Compound, Space group, Case, Functional, Result
CsLuZnS₃, "Cmcm, no. 63", (131) slab, ML-r2SCAN, γ_surf 0.43 J m⁻²
Ti₅W, "Cmmm, no. 65", "Ti_W–W_Ti double antisite, charge: 0", ML-r2SCAN, energy cost of swapping two nearby atoms -0.06 eV